{"compound": "Cs3Ba2Mo2O8(AsO4)", "space_group": "P2_1/m", "method": "ML-r2SCAN0", "volume per atom [A^3/atom]": 20.3}
{"compound": "Ca2Ir2InAl3", "space_group": "Cm", "method": "ML-r²SCAN", "volume per atom [A^3/atom]": 20.6}
{"compound": "NdCF7", "space_group": "P2_1/c", "method": "ML-r2SCAN+rVV10", "volume per atom [A^3/atom]": 13.4}
{"compound": "NaCr2Sb2OF11", "space_group": "C2", "method": "ML-r2SCAN+U", "volume per atom [A^3/atom]": 14.3}